{"formula": "Ba4PbO6", "sg": "R-3c, No. 167", "case": "at a temperature of 300 K", "xc": "ML-r²SCAN", "median mean free path (MFP) of heat-conducting phonons [nm]": 20}
{"formula": "Zn3CdSe6S2", "sg": "C2/m", "case": "at 300 K", "xc": "ML-r²SCAN", "median mean free path (MFP) of heat-conducting phonons [nm]": 25}
{"formula": "nitrous oxide", "sg": "C2, No. 5", "case": "at a temperature of 300 K", "xc": "ML-r2SCAN+rVV10", "median mean free path (MFP) of heat-conducting phonons [nm]": 8}
{"formula": "ZnInAsSe", "sg": "R3m, No. 160", "case": "at a temperature of 300 K", "xc": "ML-r2SCAN+rVV10", "median mean free path (MFP) of heat-conducting phonons [nm]": 125}
{"formula": "YAsS4", "sg": "I41/acd, No. 142", "case": "at a temperature of 300 K", "xc": "ML-r²SCAN", "median mean free path (MFP) of heat-conducting phonons [nm]": 40}
{"formula": "AuAsSe", "sg": "Pca21, No. 29", "case": "at a temperature of 300 K", "xc": "ML-r2SCAN+rVV10", "median mean free path (MFP) of heat-conducting phonons [nm]": 68}
{"formula": "Fr3PuBi2Br4Cl9", "sg": "C2/m", "case": "at 300 K", "xc": "ML-r2SCAN+rVV10", "median mean free path (MFP) of heat-conducting phonons [nm]": 6}
{"formula": "Sr2MgSbAs", "sg": "Cmc21, No. 36", "case": "at a temperature of 300 K", "xc": "ML-r2SCAN+rVV10", "median mean free path (MFP) of heat-conducting phonons [nm]": 28}